Estimated by a model fitted to DFT

Calculations on a nearest-neighbor pair of a Li interstitial and a Sc vacancy in cubic Sc2O3 (Ia-3) with ML-estimated HSE06 yield a binding energy (positive if they attract) (v_Sc(0) + Li_i(+1) → v_Sc–Li_i(+1)) of 1.49 eV.
With ML-estimated HSE06, we obtain for a lithium atom at an interstitial site beside iron substituting for indium in In0.5Ga0.5As, with In and Ga in alternate (001) planes (the real alloy is mostly random) a binding energy evaluated at the valence band's top of 0.09 eV.
With surrogate HSE06, we obtain for Cl on the N sublattice and N on the O sublattice on neighbouring sites in Si2N2O (Cmc21) a pair binding energy at total charge +1 of 1.76 eV.
Calculations on Sn on Si's site next to Te on Si's site in 4H-SiC with ML-predicted HSE06 yield a binding energy (positive if they attract) (Sn_Si(0) + Te_Si(0) → Sn_Si–Te_Si(0)) of -0.03 eV.
With estimated HSE06, we obtain for Y at an Al site beside As at a N site in 2H-AlN a pair binding energy at total charge +4 of 0.96 eV.
Calculations on substitutional C on the O sublattice next to Te at an O site in β-Ga2O3 with ML-estimated HSE06 yield a binding energy of the pair in charge state +2 of 0.92 eV.
Calculations on an interstitial N atom next to C occupying one N site in wurtzite GaN with surrogate HSE06 yield a binding energy of the pair in charge state +4 of 3.56 eV.
Calculations on the C_Se-V_Zn pair in zinc-blende ZnSe with ML-predicted HSE06 yield a binding energy with pair and constituents neutral of 1.66 eV.
With surrogate HSE06, we obtain for a complex of Mn in place of one Zr atom and an O vacancy in monoclinic ZrO2 a reaction energy gain for Mn_Zr(-2) + v_O(+1) → Mn_Zr–v_O(-1) of 1.03 eV.
Calculations on a complex of one Zr atom in place of a host La atom and the Ba_La substitutional defect at nearest-neighbour separation in hexagonal La2O3 (P-3m1) with ML-estimated HSE06 yield a binding energy with pair and constituents neutral of 4.53 eV.
Calculations on O at a site normally held by Si in the first coordination shell of the Cu interstitial in silicon with estimated HSE06 yield a binding energy for all-neutral constituents of 1.51 eV.
With estimated HSE06, we obtain for S substituting for O immediately neighbouring Ti at a site normally held by Hf in Hf0.5Zr0.5O2 in hafnia's polar orthorhombic form, with Hf and Zr in alternate (001) planes a neutral complex dissociation energy of 0.75 eV.
Calculations on the nearest-neighbour pair of a single Fe interstitial and the O vacancy in rutile GeO2 with ML-predicted HSE06 yield a complex binding energy, v_O(+1) + Fe_i(+1) → v_O–Fe_i(+2) of 1.22 eV.
Calculations on Mo occupying one Hf site immediately neighbouring S at a site normally held by O in monoclinic HfO2 (P21/c) with ML-estimated HSE06 yield a binding energy for Mo_Hf(0) + S_O(0) → Mo_Hf–S_O(0) of 0.58 eV.
Calculations on a hydrogen atom at an interstitial site beside an yttrium atom occupying a silicon site in β-Si3N4 with ML-estimated HSE06 yield a binding energy (attraction positive) for Y_Si(0) + H_i(+1) → Y_Si–H_i(+1) of 0.77 eV.
With ML-estimated HSE06, we obtain for S on Si's site next to interstitial F in zinc-blende SiGe (F-43m) (an ordered alloy) a binding energy of the pair in charge state -1 of 0.5 eV.